Estimates, from a fitted model

Columns: ML-estimated volume per atom V₀ [Å³ per atom]; ML-estimated Debye temperature θ_D [K]; ML-estimated bulk modulus [gigapascals]; ML-estimated Young modulus [GPa]; ML-estimated thermal conductivity [W/m·K]
Cu₂GeO₃ = 12.28 320 77 68 2.64
RhNi₂As₂ = 13.49 310 157 143 14.2
ZnLiGe₂O₈ = 13.13 390 62 72 3.04
Zr₂Zn₃C₄ = 12.30 520 155 244 11.0
Pr₂Ti₃Rb₂O₁₀ = 13.56 440 107 157 1.64
TbMg₀.₁Hg₀.₉ = 25.2 170 67 69 10.8
HC₁₀OF₄ = 11.24 260 12.8 14.3 2.99
Zn₀.₈Ni₀.₂ = 13.88 350 101 135 53
PNb₃O₉ = 13.04 450 103 136 2.33
RbFe₃H₆W₂O₁₄ = 11.56 350 58 74 2.55
BaCo₂Si (Pmmn, orthorhombic) = 20.0 250 62 80 6.8
KBMoO₅ = 14.10 360 38.9 62 2.27
Li₂Os₂NiH₆ = 8.28 360 81 110 9.0
RbLaCuO₃ = 16.12 340 83 114 2.32
LiEuP3O9 (P-1) = 12.49 430 59 85 2.35
SrH4C3BrO2 = 12.57 270 22.0 29.3 1.16